As3LaMg3 (space group R-3), Mg interstitial, at the defect's most favorable μ limit by ML-r²SCAN+rVV10 with HSE06 band edges (remark: further charges may be stable) -> formation energy for EF in the middle of the band gap -0.12 eV
zinc oxide (space group P63mc), Li on the Zn site, at the defect's most favorable μ limit by ML-r²SCAN with HSE06 band edges (remark: further charges may be stable) -> formation energy for EF in the middle of the band gap 0.78 eV
barium oxide (space group P42/mmc), O on the Ba site, at the defect's most favorable μ limit by ML-r²SCAN with HSE06 band edges (remark: further charges may be stable) -> formation energy for EF in the middle of the band gap 1.69 eV
cesium auride (space group F-43m), Ca on the Au site, at the defect's most favorable μ limit by ML-r²SCAN+rVV10 with HSE06 band edges (remark: further charges may be stable) -> formation energy for EF in the middle of the band gap 0.88 eV
Ba2Ge (space group Pnma), interstitial H, in the growth that favours it most by ML-r²SCAN with HSE06 band edges (remark: further charges may be stable) -> formation energy for EF in the middle of the band gap 0.51 eV
CaLiMgS4Y (space group P2/m), Si on the Li site by an ML model of the study of a defect (r²SCAN+rVV10, against HSE06's band edges) (remark: further charges may be stable) -> mid-gap defect formation energy in the most favourable chemical-potential limit 0.75 eV
strontium metaborate (space group C2/m), Cl on the O site, at the defect's most favorable μ limit by ML-r²SCAN+rVV10 with HSE06 band edges (remark: further charges may be stable) -> formation energy for EF in the middle of the band gap 2.39 eV
Cu2InBSe4 (space group I-42m), Cu vacancy, in the growth that favours it most by ML-r²SCAN with HSE06 band edges (remark: further charges may be stable) -> formation energy for EF in the middle of the band gap -0.11 eV